Rough figures, taken from calculations and perturbed at random.

With the approximate HSE06 + spin-orbit coupling functional, the CBM of CdS0.9375Te0.0625 relative to Hg0.4375Zn0.5625Se for Hg0.4375Zn0.5625Se/CdS0.9375Te0.0625 on InP(001) works out to about 0.60 eV.
The approximate HSE06 hybrid DFT value of the association energy (energy released on pairing) for Fermi level at the host's own trapped hole's level for the Sr_{Hf}-C_{O} complex in ferroelectric orthorhombic HfO2 (remark: C_O–Sr_Hf(+5) has rearranged away from the named sites; C_O–Sr_Hf(+5) may not be converged; the host may rearrange around C_O(+6); C_O(+6) may not be converged; the host may rearrange around Sr_Hf(+2)) is about 0.69 eV.
In the case of lanthanum hopping between interstitial positions in Si (q=+3) (remark: At the highest saddle the closed shell isn't the lowest electronic state; If the spin changes on the way, to 2 unpaired electrons, the barrier in r2SCAN could be as low as 0.94 eV; If the spin changes on the way, to 2 unpaired electrons, the barrier in HSE06 could be as low as 1.17 eV), the three-dimensional migration energy from approximate r2SCAN meta-GGA is about 1.08 eV.
For oxygen in silver at 850 K, approximate r2SCAN meta-GGA gives the solute segregation energy at the strongest trapping site as about -0.46 eV.
Method: approximate HSE06 hybrid DFT; property: association energy (energy released on pairing) for Fermi energy at the conduction band edge; structure: the Zn_{Ga}-Sc_{Ga} complex in GaN; value: 0.28 eV.
Evaluating the metastable (0/-) acceptor level below the conduction band for the N_{i}-Zr_{Al} complex in AlN with approximate HSE06 hybrid DFT gives about 0.4 eV.
Turning to sulfur in nickel at 550 K, the approximate r2SCAN meta-GGA solute segregation energy at the strongest trapping site amounts to -1.62 eV.
The approximate r2SCAN meta-GGA number for the upper limit on E_mig for 3D diffusion of migration of the C_{N}–V_{N} pair in WC-type TaN (P-6m2) is about 7.2 eV.
We report the approximate r2SCAN meta-GGA three-dimensional migration energy for tin hopping between interstitial positions in rhombohedral LaAlO3 (R-3c, q=0) (remark: r2SCAN's barrier changed by -0.60 eV from the smaller supercell to the larger, so it may not be converged in the cell's size) as 2.10 eV.
The approximate HSE06 hybrid DFT prediction for the association energy (energy released on pairing) for neutral defects of the V_{C}-B_{Si} complex in 4H-SiC (P63mc) is about 3.86 eV.
Evaluating the dopant segregation energy (interface minus Si bulk) for the Si/Si0.75Ge0.25(001) heterostructure with Ga replacing an interfacial Ge or Si atom (2D concentration of 1.66×10¹⁴ atoms per cm²) (remark: the alloy is an ordered stand-in) with approximate HSE06 hybrid DFT gives -0.11 eV.
For Mg on Ga's site next to Si on Ga's site in zinc-blende GaP (F-43m), approximate HSE06 hybrid DFT gives the association energy (energy released on pairing) for Fermi energy at the valence band edge as about 0.5 eV.
Here the association energy (energy released on pairing) for (Ge_{Al}-Si_{Al}) (q = -2) from Ge_{Al} (q = -1) + Si_{Al} (q = -1) for the Si_{Al}-Ge_{Al} complex in AlN is given by approximate r2SCAN meta-GGA as about 1.4 eV.
Applied to P63mc CdS (10-10) deposited on I4/mmm SnF4 (001), approximate r²SCAN+rVV10 with HSE06 band edges gives the VBM of CdS relative to SnF4 as about 5.14 eV.
